Surrogate-model predictions

ML-estimated HSE06 hybrid DFT predicts that Hf on In's site next to Na on Ga's site in InGaZnO4 (space group P2/m) (an ordered alloy) has an Eb (Hf(In)• + Na(Ga)′′ → (Hf(In)-Na(Ga))′, energy cost of separating the pair) of 0.78 eV.
estimated HSE06 hybrid DFT gives a pair made of the N interstitial and Mg incorporated on the Ga sublattice in GaAs an Eb (Mg(Ga)′ + N(i)• → (Mg(Ga)-N(i))×, energy cost of separating the pair) of 0.79 eV.
ML-predicted HSE06 hybrid DFT predicts that a pair made of Li incorporated on the Ga sublattice and Cl incorporated on the N sublattice in GaN has an Eb (Cl(N)•• + Li(Ga)′′ → (Cl(N)-Li(Ga))×, energy cost of separating the pair) of 2.93 eV.
ML-estimated HSE06 hybrid DFT predicts that a pair made of the Fe interstitial and a substitutional As atom in cubic diamond (C) has an Eb (As(C)× + Fe(i)′ → (As(C)-Fe(i))′, energy cost of separating the pair) of 2.84 eV.